Here, B2CCo2Sc has an ML-estimated electrical resistivity ρ of 231 μΩ cm.